According to ML-r²SCAN, Hf6Zr6Fe2NiPd (Pm-3) has a mean field temperature of 336 K.

According to ML-r²SCAN, Fe$_7$ThGe$_2$C (#38) has a unscreened plasma energy of free electrons of 2.27 eV.

According to ML-r²SCAN, intermetallic YAl$_8$BiAu$_4$ (#44) has a unscreened plasma energy of free electrons of 3.99 eV.

At the ML-r2SCAN shifted to the HSE06 gap level, Sr$_4$Sm$_3$PIr$_2$O$_{15}$ (#36) shows an onset of direct absorption at 1 per μm of 2.06 eV.

According to ML-r²SCAN, the barium beryllium palladium arsenide Ba$_2$Be$_2$PdAs$_3$ (#148) has a highest plasma frequency of 2.85 eV.

At the ML-r2SCAN+rVV10 level, the calcium strontium telluride CaSrTe$_2$ (#166) shows a density of 4.61 g/cm³.

According to ML-r²SCAN, Li2Ca10Zn2TeO16 (P-3m1) has an elastic constant (C44) of 49.9 GPa.

At the ML-r²SCAN level, La2MgNi4Sn3 (P-4m2) shows a reflectance (633 nm) of 50.8 %.

At the ML-r²SCAN level, the (010) surface of LiO2 (Pnnm) shows a filled surface states above valence top of 0.175 eV.

At the ML-r²SCAN level, intermetallic YAl$_2$Ag$_{21}$ (#225) shows an interband ε2 (5 eV) of 4.03.

According to ML-r²SCAN, intermetallic IrCuGa$_4$ (#141) has a cohesive energy of 4.00 eV/atom.

At the ML-r²SCAN level, Mg2ZrAg3 (P4/mmm) shows an interband ε2 (5 eV) of 4.00.

At the ML-r2SCAN + SOC level, CdZn$_3$Ca$_{12}$Ge$_8$O$_{32}$ (#20) shows a conduction spin splitting coefficient α of 0.0227 eV Å.

At the ML-r²SCAN level, intermetallic Mg$_{15}$In$_2$Ga$_2$Mo (#38) shows a cohesive energy of 2.08 eV/atom.

At the ML-r²SCAN level, the actinium palladium gallium silicide Ac$_2$Pd$_4$Ga$_3$Si (#115) shows a permittivity at 633 nm (ε2) of 13.5.

At the ML-r2SCAN+rVV10 level, H$_3$AsO$_3$ (#33) shows a hole mass (along c) of 3.0 m_e.

At the ML-r²SCAN level, the titanium nitride Ti$_{23}$N$_{40}$ (#139) shows an elastic constant (C44) of 72.3 GPa.

At the ML-r²SCAN level, the actinium lanthanum molybdenum oxide Ac$_3$La$_3$Mo$_2$O$_{12}$ (#148) shows a highest phonon frequency of 622 cm-1.

At the ML-r2SCAN+U+rVV10 level, RuOF$_3$ (#2) shows a longitudinal sound speed of 3.58 km/s.

According to ML-r²SCAN, a neutral arsenic vacancy (V$_\text{As}$) in copper arsenide Cu$_3$As (#59) (As-rich growth conditions) has a unrelaxed formation energy of 1.09 eV.

At the ML-HSE06 + SOC level, the Ga$_{0.3125}$In$_{0.6875}$As/AlSb$_{0.75}$As$_{0.25}$ heterojunction grown on InP(001) shows a predicted first layer's gap of 0.476 eV.

At the ML-r²SCAN level, VNiAs12O24 (P1) shows a magnetisation of 0.026 T.

According to ML-r2SCAN + SOC, Ba3ZnTiWO9 (P3m1) has a valence spin splitting coefficient α of 0.0651 eV Å.

According to ML-r²SCAN, intermetallic CaRa$_3$ (#221) has a rms Fermi velocity of 3.09 ×10⁵ m/s.

According to ML-r2SCAN+rVV10, the (1110) surface plane of magnesium mercury manganese selenide MgHg$_2$Mn$_2$Se$_5$ (#119) (from the bulk band edges) has an electron affinity of 4.99 eV.

According to ML-r2SCAN+rVV10 shifted to the HSE06 gap, Sr2BeAs2 (Cmc21) has a predicted onset above band gap of 0.415 eV.

At the ML-r2SCAN+U+rVV10 level, the rubidium vanadium bromide Rb$_3$V$_2$Br$_9$ (#194) shows a log moment slope with log volume of 0.08.

At the ML-r²SCAN level, MgMn4GaC2 (P-6m2) shows a colour CIELAB (L*) of 76.9.

At the ML-r2SCAN+rVV10 level, tetragonal AlHgLiSe3 (I-42d) shows a cohesive energy of 3.25 eV/atom.

At the ML-r2SCAN+rVV10 with HSE06 band edges level, a substitutional germanium impurity (Ge$_\text{P}$) in P (#64) (remark: further charges may be stable) shows a transition level below conduction band (0/-1) of 0.37 eV.

According to ML-r²SCAN, intermetallic ZrCu$_5$ (#12) has a reflectance (550 nm) of 53.2 %.

At the ML-r²SCAN level, WTiMgSr$_3$O$_9$ (#186) shows a formation energy with spin-orbit coupling of -3.12 eV/atom.